ML estimates for materials that may not exist:

ML-HSE06 hybrid DFT run on monoclinic Sn8CdSr7Ge8O40 (space group C2/c, No. 15) finished: estimated band gap = 4.05 eV
ML-r2SCAN+rVV10 with HSE06 band edges run on Ba(110)/lithium niobate-type LiTaO3(10−10) interface finished: n-SBH = 0.38 eV